Machine-learning estimates, not calculations

hafnium(IV) oxide (Pca21), P dopant on a Hf site neighboring a Hf vacancy (P_Hf–V_Hf) by ML-estimated DFT-HSE06 -> pairing energy ((P_Hf-V_Hf)^{5-} from P_Hf^{1-} + V_Hf^{4-}, isolated defects minus complex) 0.22 eV
4H-carborundum, O dopant on a C site neighboring an interstitial K atom (O_C–K_i) by ML-predicted DFT-HSE06 (remark: shallow levels aren't counted) -> transition level ε(2+/1+) measured from the VBM 1.42 eV
alpha-Al2O3 (R-3c), Na on Al's site next to Ta on Al's site by ML-DFT-HSE06 -> pairing energy (Fermi energy at mid-gap, isolated defects minus complex) 2.07 eV